Task: estimate the ML-r2SCAN meta-GGA result for Al1 Ca6 Mg5 Mo1 Nb3 in No. 71.
Answer: atomization energy per atom 3.0 eV per atom

Task: estimate the ML-r2SCAN meta-GGA result for Co5 La1 in No. 156.
Answer: atomization energy per atom 4.5 eV per atom

Q: What does ML-r2SCAN meta-GGA give for As2 O5 Si1 in No. 70?
A: The atomization energy per atom is 4.9 eV per atom.

Q: What does ML-r2SCAN meta-GGA give for Ag10 Ge4 Mn1 Ra5 S21 Zr1 in No. 23?
A: The atomization energy per atom is 3.9 eV per atom.

Q: What does ML-r2SCAN meta-GGA give for Pd2 Sr1 Tl1 in No. 166?
A: The atomization energy per atom is 3.5 eV per atom.

Q: What does ML-r2SCAN meta-GGA give for Ga2 Os2 Th3 in No. 71?
A: The atomization energy per atom is 6.2 eV per atom.

Task: estimate the ML-r2SCAN+rVV10 result for HfAgP in C2/m.
Answer: atomization energy per atom 5.2 eV per atom

Task: estimate the ML-r2SCAN+rVV10 result for As1 Cr1 F1 Mn1 in No. 11.
Answer: atomization energy per atom 4.0 eV per atom

Q: What does ML-r2SCAN meta-GGA give for Mo4 Nb2 Th3 Zr3 in No. 66?
A: The atomization energy per atom is 5.9 eV per atom.

Q: What does ML-r2SCAN meta-GGA give for Eu1 Fe1 O6 Sr1 W1 in No. 9?
A: The atomization energy per atom is 6.0 eV per atom.

Q: What does ML-r2SCAN+rVV10 give for Pb3 S12 Sn1 Ti8 in No. 113?
A: The atomization energy per atom is 5.0 eV per atom.

Task: estimate the ML-r2SCAN meta-GGA result for Ni2 Se8 Ta11 in No. 58.
Answer: atomization energy per atom 6.2 eV per atom